Learned estimates of DFT results for real and hypothetical materials (not calculations).

* Cr$_4$Ga$_2$Mo$_7$C$_6$ (Cmcm, No. 63): ML-r2SCAN meta-GGA K$_0$ 230 GPa
* La$_3$Ir$_7$Cu$_2$ (R$\bar{3}$m, No. 166), (10$\bar{1}$1) facet: ML-r2SCAN meta-GGA work function φ 3.0 eV
* S$_2$CaMgAl$_2$F$_{14}$ (C2/c, No. 15): ML-r2SCAN meta-GGA clamped-ion permittivity ε$_∞$ computed with the r2SCAN functional 2.0
* RbBiBe$_2$F$_8$ (R32, No. 155): ML-r2SCAN meta-GGA electron band mass 3 m_0
* monolayer BiOI on Ag(100): ML-r2SCAN+rVV10 with HSE06 band edges (remark: this method failed a lab check) Schottky barrier to the conduction band -0.6 eV
* a-Al$_{52}$S$_{20}$Te$_{28}$: ML-r2SCAN meta-GGA (remark: a learned potential made the glass) ε(0) 12
* RbBaAsS$_4$ (P1, No. 1): ML-r2SCAN meta-GGA electron band mass 1.0 m_0
* SrAgZn2 (Pmn21): ML-r2SCAN meta-GGA plasma frequency 4.8 eV